Task: estimate the ML-r2SCAN+rVV10 result for monoclinic Y6Hf2IrO12F6 (Cm) (remark: without LO-TO splitting).
Answer: ω_max(Γ) 752 1/cm

Task: estimate the ML-r2SCAN+rVV10 result for trigonal PdAlS2 (palladium aluminum sulfide) (P3m1).
Answer: estimated E_g 0.0 eV

Task: estimate the ML-r²SCAN result for the a-SiO2/a-HfO2 heterostructure with a ternary oxide interlayer of 75 cation% Sc and 25 cation% Y (remark: a learned potential made the glass; this method failed a lab check; the HfO2 is largely crystalline).
Answer: ΔVt -0.19 V

Q: What does ML-r²SCAN give for monoclinic TaIr4Ge (tantalum iridium germanide) (P21/m)?
A: The estimated E_g is 0.0 eV.

Task: estimate the ML-r2SCAN+rVV10 result for amorphous La45Ti45Si10 oxide (remark: a learned potential made the glass).
Answer: ρ 5.0 g/cm3

Task: estimate the ML-r2SCAN+rVV10 with HSE06 band edges result for the Ti(0001)/CaTiO3(001) (orthorhombic perovskite type) interface.
Answer: Schottky barrier to the conduction band 0.0 eV

Task: estimate the ML model of the study of a defect (r2SCAN, against HSE06's band edges) result for a nitrogen interstitial in orthorhombic Sr6Sc6Sn3O20 (strontium scandium tin oxide) (Pnnm) (remark: further charges may be stable).
Answer: ΔE_f of the defect at midgap under optimal growth conditions for its formation 3.9 eV

Q: What does ML-r2SCAN+rVV10 give for amorphous Sn35Si65 (remark: a learned potential made the glass)?
A: The ρ is 4.5 g/cm3.

Task: estimate the ML-r2SCAN+rVV10 result for the Cu(001)/KMgF3(110) (cubic perovskite type) interface (remark: this method failed a lab check).
Answer: separation work 0.6 J/m^2

Task: estimate the ML-r2SCAN+rVV10 with HSE06 band edges result for the Ru(0001)/Ga2O3(100) (β-gallia structure) interface.
Answer: Schottky barrier to the conduction band 0.6 eV

Task: estimate the ML-r2SCAN+rVV10 with HSE06 band edges result for a strontium antisite on the gallium site in orthorhombic Sr2Ga2S5 (strontium gallium sulfide) (Pbca) (growth conditions giving the lowest defect formation energy) (remark: further charges may be stable).
Answer: formation energy for E_F in the middle of the band gap 1.8 eV

Q: What does ML-r2SCAN+U give for triclinic LiCrHP2O7 (P-1)?
A: The effective mass of holes is 18 m_e.